Every entry in this file is a machine-learned estimate of what the listed functional would return, not a calculated or measured result. Some random noise has been added.

The short answer is that the ML-r2SCAN meta-GGA energy of segregation (dopant at the optimal interface site minus dopant in the semiconductor) for Yb on Si(111) with the Sc interstitial at the interface (remark: an idealized interface) is -2.0 eV.
As for the O interstitial sitting between the Zn film and the Si(110) surface (remark: an idealized interface), the segregation energy (negative when the best interface site is more stable than a site inside the semiconductor) with ML-r2SCAN meta-GGA comes out at -0.4 eV.
According to ML-r2SCAN meta-GGA, the bulk-to-interface segregation energy for a single W interstitial at an interface site in the Pt7Cu/SiGe(110) stack (remark: an idealized interface) equals -2.82 eV.
In ML-r2SCAN meta-GGA, the segregation energy (dopant energy at the best interface site minus that inside the semiconductor) associated with the Nb interstitial at the junction of Er (hcp) and Si(001) (remark: an idealized interface) is about -1.83 eV.
For the bulk-to-interface segregation energy of an interface between Mo (bcc) and Ge(110) containing P occupying one Ge site (remark: an idealized interface), ML-r2SCAN meta-GGA yields -1.4 eV.
For the interface segregation energy (referenced to the dopant inside the semiconductor, negative if the best interface site attracts it) of an interstitial Hf atom at the interface of Si(110) with an overlayer of Ir (remark: an idealized interface), ML-r2SCAN meta-GGA yields -4.3 eV.
Density functional theory with ML-r2SCAN meta-GGA puts the segregation energy (negative when the best interface site is more stable than a site inside the semiconductor) for the Ga-on-Ge substitution at the interface of a-La0.6Al0.4O1.5 on Ge(001) (remark: an idealized interface; a learned potential made the glass) at about -0.26 eV.
The table lists the ML-r2SCAN meta-GGA dopant segregation energy (best interface site relative to the semiconductor interior, negative if the interface is preferred) for substitutional Ga sitting between the EuSi2 film and the Si(110) surface (remark: an idealized interface) as -1.0 eV.
Checked the ML-r2SCAN meta-GGA dopant segregation energy for interstitial Ag at the Si(110) face beneath a layer of TiIr (remark: an idealized interface) and got -2.2 eV.
